# Predictions of a model fitted to DFT for real and hypothetical materials

Formula; Space group; Case; Functional; Remark; Result
BiCoTi; F-43m; -; ML-r2SCAN+rVV10; -; bulk modulus B0 139 GPa
Sr3Pb2Ti(BO3)6; P-1; -; ML-HSE06, on the structure from r2SCAN; -; optical dielectric constant ε∞ calculated with HSE06 3.5
Fm-3m HfN (100) with a P6₃/mmc Nd (0001) overlayer; -; -; ML-r2SCAN+rVV10; this method failed a lab check; interface separation energy 2.1 J/m2
BaBS₃; P2₁/c; -; ML-HSE06; -; predicted band gap Eg 3.3 eV
AlSc₁₀SbAs₃Se₅; P2/m; -; ML-r2SCAN+rVV10; -; plasma frequency 3.3 eV
C₆H₁₉N₄O₇P; P2₁; -; ML-r2SCAN+rVV10; -; bulk modulus B0 18 GPa
Mo₀.₇₈Nb₀.₂₂ metallic glass (density 2.791 g/cm³); -; -; ML-r2SCAN+rVV10; a learned potential made the glass; Young's modulus 219 GPa
Ga₆Y₂TeS₁₁; P1; temperature: 300; ML-r2SCAN; -; average lattice thermal conductivity κL at 300 K without isotope scattering (Boltzmann transport equation, r2SCAN) 1.2 W/m·K
Hf₄Lu₂SrS₁₂(10-2) slab; P2₁; from the bulk band edges; ML-HSE06; -; VBM depth below vacuum 6.5 eV
I4₁/amd HfSiO₄ (100)/Fm-3m K₂S (110) junction; -; -; ML-r2SCAN+rVV10 with HSE06 band edges; -; valence band lineup (HfSiO₄ measured from K₂S) -2.3 eV
InSr₇; Pnma; -; ML-r2SCAN; -; bulk modulus B0 13 GPa
Zr₅Ge₂Bi₂; Cmce; -; ML-r2SCAN; -; plasma frequency 1.9 eV